Within ML-r²SCAN+U+rVV10 shifted to the HSE06 gap, TeOBr3 (P2_1/c) is found to have an onset of direct absorption at 1 per μm of 2.32 eV.